{"formula": "Y6ZrScSb2Au2", "sg": "P-3m1, No. 164", "xc": "ML-r2SCAN+rVV10", "bulk modulus [GPa]": 73}
{"formula": "Ca6LaAl5Co", "sg": "Immm", "xc": "ML-r²SCAN", "formation energy [eV per atom]": -0.18}
{"formula": "YAgAs4O12", "sg": "P2_1/c, No. 14", "xc": "ML-HSE", "predicted band gap [eV]": 3.57}
{"formula": "vanadium rhodium arsenide V6RhAs", "sg": "Pm-3, No. 200", "xc": "ML-r²SCAN", "formation energy [eV per atom]": -0.40}
{"formula": "Ag(001) on B-terminated HfB2(0001)", "xc": "ML-r2SCAN+rVV10", "remark": "this method failed a lab check", "work of separation [J/m²]": 2.86}
{"formula": "TaSc8", "sg": "I4/mmm", "xc": "ML-r²SCAN", "bulk modulus [GPa]": 60}
{"formula": "In0.5625Al0.4375As/In0.625Ga0.375As0.5625P0.4375 on InP(001)", "xc": "ML-HSE06 + spin-orbit coupling", "remark": "this method failed a lab check", "electron barrier from the first layer into the second [eV]": -0.30}
{"formula": "hafnium titanium nitride HfTi4N4", "sg": "C2/m, No. 12", "xc": "ML-r²SCAN", "predicted band gap [eV]": 0.00}
{"formula": "KH2VO4", "sg": "P2_1, No. 4", "xc": "ML-r²SCAN", "predicted band gap [eV]": 4.11}
{"formula": "radium uranium manganese oxide Ra6U9Mn4O39", "sg": "Cmc2_1, No. 36", "xc": "ML-HSE", "predicted band gap [eV]": 2.51}
{"formula": "Ru2Ga2Ge6Te3", "sg": "P-6m2, No. 187", "xc": "ML-r²SCAN", "shear modulus [GPa]": 42.0}
{"formula": "Mg3Bi5", "sg": "Cmmm", "xc": "ML-r²SCAN", "predicted band gap [eV]": 0.00}
{"formula": "GaAs1−xSbx (x = 0.625)/InP heterostructure (substrate: GaSb(001))", "xc": "ML-HSE06 + spin-orbit coupling", "remark": "this method failed a lab check", "electron barrier from the first layer into the second [eV]": -0.02}
{"formula": "Ti dissolved in Cu at 700 K", "xc": "ML-r²SCAN", "free energy of segregation to grain boundaries [eV]": -0.43}
{"formula": "non-crystalline Zr0.47Ti0.45La0.08O1.96", "xc": "ML-r2SCAN with HSE06's shift", "remark": "a learned potential made the glass; this method failed a lab check", "predicted Tauc gap [eV]": 4.30}
{"formula": "intermetallic Zr4PdPt", "sg": "C2/c, No. 15", "xc": "ML-r²SCAN", "plasma frequency [eV]": 2.50}